Machine-learning estimates, not calculations

interface between V(110) and MoB<sub>2</sub>(10−14)
functional: estimated r2SCAN+rVV10
remark: this method has passed no lab check, and failed one on pairs that react
work of separation: 5.14 J/m²

L21 Co<sub>2</sub>FeAl(100)/rocksaline MgMoN<sub>2</sub>(10-12) interface
functional: estimated r2SCAN+rVV10
remark: this method failed a lab check: work of separation
work of separation: 4.01 J/m²

tetragonal Nb<sub>5</sub>Se<sub>4</sub>(110)/rhombohedral Ga<sub>3</sub>PO<sub>7</sub>(11-20) interface
functional: estimated r2SCAN+rVV10
remark: this method failed a lab check: work of separation
work of separation: 1.67 J/m²

I4/mmm Pt2Si(112) on I4/mmm Ba2ZnN2(001)
functional: estimated r2SCAN+rVV10
remark: this method failed a lab check: work of separation
work of separation: 1.34 J/m²

hexagonal PtSb(10-11)/hexagonal VB<sub>2</sub>(10-12) interface
functional: estimated r2SCAN+rVV10
work of separation: 3.12 J/m²

I4/mmm K2MgH4(001) on P41212 MgAs4(101)
functional: estimated r2SCAN+rVV10
work of separation: 0.52 J/m²

interface between Nb(110) and B-terminated NbB<sub>2</sub>(0001)
functional: estimated r2SCAN+rVV10
remark: this method has passed no lab check, and failed one on pairs that react
work of separation: 6.19 J/m²

tetragonal TaTe<sub>4</sub>(110)/tetragonal NbP(103) interface
functional: estimated r2SCAN+rVV10
work of separation: 0.68 J/m²